Machine-learning estimates for possibly hypothetical materials (not simulated directly)

Calculations on hexagonal AgYO2 in P63/mmc with ML-HSE06 yield an electronic permittivity of 4.13. Calculations on orthorhombic CsSe4 in Pbcm with ML-r2SCAN and r2SCAN+rVV10 yield an electronic permittivity of 6.25. With ML-HSE06, we obtain for Na2Nb2Si3O12 in C2/c an electronic permittivity of 3.23. Calculations on monoclinic Ba3Ca2Si2N6 in C2/c with ML-r2SCAN yield an electronic permittivity of 5.37. Calculations on triclinic BaMnP2O7 in P-1 with ML-HSE06 yield an electronic permittivity of 2.75. With ML-r2SCAN, we obtain for triclinic Ba4Be3PbO8 in P-1 an electronic permittivity by r2SCAN of 3.81. With ML-HSE06, on the structure from r2SCAN+D4, we obtain for monoclinic Cu2CdSiP4 in Pc an electronic permittivity in HSE06 of 12.0. Calculations on tetragonal Mg2CdP2 in I-42d with ML-r2SCAN yield an electronic permittivity by r2SCAN of 8.1. Calculations on monoclinic Bi4O4Se3 in Cm with ML-r2SCAN yield an electronic permittivity by r2SCAN of 10.8. Calculations on monoclinic Na3Li6TaO8 in C2 with ML-r2SCAN yield an electronic permittivity by r2SCAN of 3.01. Calculations on monoclinic LiY6CuO12 in Pm with ML-r2SCAN and HSE06 yield an electronic permittivity of 4.31. With ML-HSE06, we obtain for monoclinic Ca3ZnZr2Ti2O12 in P21 an electronic permittivity of 4.50. Calculations on rhombohedral Cs11K10Np3Cu2O22 in R-3 with ML-r2SCAN yield an electronic permittivity of 3.46. With ML-HSE06, on the structure from r2SCAN+rVV10, we obtain for monoclinic CaGe5(P2Se6)3 in Pc an electronic permittivity in HSE06 of 7.84. With ML-r2SCAN, we obtain for triclinic Ba4MgSi2Bi2P8 in P-1 an electronic permittivity by r2SCAN of 9.3. With ML-r2SCAN, we obtain for KNaLiBaInTe3 in P3m1 an electronic permittivity of 5.75.